Estimates, from a fitted model

compound | ML-estimated highest Γ-point phonon frequency [cm-1]
Ca2CuSn3S6 is 318
Ni0.2Zn0.8Fe2O4 is 673
SSb2 is 254
Ca0.9Sr0.1S is 287
Mn5Bi3O12 is 698
Nd0.78Lu0.22MnS3 is 365
Cd5Bi3 is 119
Tm6Hg2O11 is 671
FeO6OsSr2 is 752
CaMg2O6Te is 752
CCdCsFO3 is 1462
Na2Hf0.992Re0.008Cl6 is 325
Cs2LiBiCl6 is 291
cubic MgO6Sr2Te (No. 225) is 797
Hf2.91Ru0.09PtO8 is 794
Ag5GaO4 is 613
SrAgClO5 is 1011
GaAs0.05P0.95 is 378
Sm0.26TiFeBi0.74PbO6 is 717
orthorhombic La2OS2 (No. 62) is 433
Dy2Se4SO14 is 1053
GdNaSe2 is 187
As2DyO8Rb3 is 901
LuSiTi0.3V0.7 is 360
Cs3LiCr2O8 is 950
RbCr5O8 is 700
HgS0.75Te0.25 is 281
DyHS is 882
SiPrSc is 293
Ge0.91Ir0.09 is 255
Ir2K3LiO6 is 683
cesium hexafluorostannate (Cs2SnF6) is 564